Surrogate-model predictions

1. beta-Si3N4 [P63/m], first-neighbour pair formed by Fe substituting for Si and an interstitial O atom: estimated HSE06 (remark: shallow levels aren't counted) thermodynamic charge transition level (-3/-4) from the valence band 4.59 eV
2. tetragonal SrTiO3 [I4/mcm], Sb on Ti's site next to interstitial Li: ML-HSE06 (remark: shallow levels aren't counted) +2/+1 ionization level above the VBM 3.35 eV
3. wurtzite AlN, first-neighbour pair formed by Fe occupying one Al site and one Fe atom in place of a host Al atom: ML-estimated HSE06 (remark: shallow levels aren't counted) (-1/-2) level measured from the valence band maximum 3.99 eV
4. diamond cubic Si, interstitial C next to interstitial Cu: estimated HSE06 (remark: shallow levels aren't counted) +1/0 level, VBM-referenced 0.45 eV
5. crystalline InGaZnO4, with Ga and Zn ordered in rows, As_O-Na_i pair: ML-estimated HSE06 (remark: shallow levels aren't counted) ε(+2/+1) above the valence band maximum 1.53 eV
6. HfZrO4 [Pc], one Ba atom in place of a host Hf atom immediately neighbouring substitutional Y on the Zr site, an ordered alloy: surrogate HSE06 (remark: shallow levels aren't counted) location of ε(0/-1) above the valence band edge 0.89 eV
7. zinc-blende GaAs, P on Ga's site next to interstitial As: surrogate HSE06 (remark: shallow levels aren't counted) transition level above valence band (0/-1) 1.11 eV
8. m-ZrO2, single W atom replacing Zr and Cr at an interstitial site side by side: ML-predicted HSE06 (remark: shallow levels aren't counted) (0/-1) level measured from the valence band maximum 4.55 eV
9. hafnon, HfSiO4, substitutional Na on the Hf site as a nearest neighbour of Al at a site normally held by Si: surrogate HSE06 (remark: shallow levels aren't counted) location of ε(-3/-4) above the valence band edge 2.36 eV
10. zinc-blende InP [F-43m], B replacing an In atom next to a Be atom occupying an In site: ML-predicted HSE06 (remark: shallow levels aren't counted) location of ε(+1/-1) above the valence band edge 0.07 eV
11. alpha-Al2O3, S on the O site beside Be substituting for Al: ML-predicted HSE06 (remark: shallow levels aren't counted) transition level above valence band (+5/+3) 0.41 eV
12. α-quartz SiO2 [P3221], interstitial Cu immediately neighbouring an interstitial H atom: ML-estimated HSE06 (remark: shallow levels aren't counted) thermodynamic charge transition level (+2/0) from the valence band 3.42 eV